NdOBr(001) (P4/nmm) on PbS(100) (Fm-3m) by ML-r²SCAN+rVV10 (remark: this method failed a lab check) → work of separation W_sep 0.31 J/m²
monoclinic C7H6CdF3N4O3S (space group #4), (001) surface plane, from the bulk band edges by ML-HSE → ionization potential 7.24 eV
BaNb5IrO10 (space group P-1) by ML-r²SCAN (remark: without LO-TO splitting) → top zone-centre optical mode 716 cm^-1
monoclinic Ge5SbTe7 (space group #8) by ML-r²SCAN+rVV10 → free-carrier plasma frequency 2.43 eV
orthorhombic Mg2CdOSe2 (space group #36), vacancy-mediated magnesium self-diffusion, ion charge: 2, path: the easiest by ML-HSE06 on a learned potential's paths → diffusion barrier 0.89 eV
monoclinic Na2RhUCl6 (space group #12) by ML-r²SCAN+rVV10 → ΔEf -1.78 eV per atom
trigonal Ca5Pd9P7 (space group #156) by ML-r²SCAN → free-carrier plasma frequency 2.81 eV
triclinic C15H16ClN3O4 (space group #2), (100) surface plane by ML-r²SCAN+rVV10 → ionization potential 5.43 eV
Ni(111)/ZrS2 monolayer junction by ML-r²SCAN+rVV10 with HSE06 band edges (remark: this method failed a lab check) → Schottky barrier height for electrons 0.47 eV
monoclinic Ba2Ti3Nb4O18 (space group #14), (011) surface plane by ML-r²SCAN+U → ionization potential 6.79 eV
tetragonal Ni7Sn2SiP2 (space group #139) by ML-r²SCAN → ΔEf -0.37 eV per atom
YAlO3(100) covered by Ag(001) by ML-r²SCAN+rVV10 with HSE06 band edges → Schottky barrier height for electrons 3.28 eV